1. NbO in contact with InGaAs$_{2}$(001): ML-r2SCAN interface energy -0.3 J/m²